Machine-learning estimates for real and hypothetical materials (not calculations).

1. amorphous Si85Al15 oxynitride with 11% N: ML-DFT (r2SCAN) (remark: a learned potential made the glass) formation energy -2.68 eV atom⁻¹
2. AlHg₂AgSe₄(102̄) surface [No. 5]: ML-DFT (r2SCAN) surface energy γ 0.26 J/m2
3. lithium hexafluoromanganate(IV) [No. 164]: ML-r2SCAN+U compression modulus 56 GPa
4. RhRu₄Sn₄Mg [No. 176]: ML-DFT (r2SCAN) predicted electronic band gap 0.00 eV
5. Na4Zn3V3O12Br [P-1]: ML-DFT (r2SCAN) compression modulus 41.0 GPa
6. Sc₃NiLaO₇ [No. 67]: ML-r2SCANh formation energy per atom -3.40 eV atom⁻¹
7. amorphous Nb0.6Sc0.4O1.8N0.2 on monolayer MoS2: ML-r2SCAN with hybrid band edges (remark: a learned potential made the glass; this method failed a lab check) conduction band discontinuity (Nb₀.₆Sc₀.₄O₁.₈N₀.₂ minus MoS₂) 0.84 eV
8. Si₀.₅₂La₀.₄₃Y₀.₀₅O₁.₇₆ glass: ML-DFT (r2SCAN) (remark: a learned potential made the glass) predicted bandgap with tail states 4.56 eV
9. ZnY₂GeO₆(111̄) surface [No. 5]: ML-DFT (r2SCAN) IP 6.01 eV
10. monoclinic barium disilicate, point defect P_Si: ML-r2SCAN with HSE06 band edges (remark: further charges may be stable) (+/0) thermodynamic transition level above the valence band edge 5.01 eV
11. Ni₃Na₂F₈ [No. 38]: ML-r2SCAN+U and HSE06 static dielectric constant 4.89
12. amorphous S12Si6Te74Se8: ML-r2SCAN with HSE06's shift (remark: a learned potential made the glass; this method failed a lab check) predicted optical band gap E_g from the Tauc plot 0.61 eV
13. Ni6Pd2Al [P42/mnm], (301) surface: ML-DFT (r2SCAN) r²SCAN adsorption energy of CO -2.02 eV
14. AlYTeO₆ [No. 149]: ML-hybrid DFT (HSE06) predicted electronic band gap 5.59 eV
15. magnesium thioaluminate [No. 63]: ML-r2SCAN, quasi-harmonic to first order average linear CTE at room temperature (r2SCAN) 7.7 ×10⁻⁶ K⁻¹
16. amorphous Zn51In18Ge17Ga14 oxide: ML-DFT (r2SCAN) (remark: a learned potential made the glass) low-frequency dielectric constant 12.5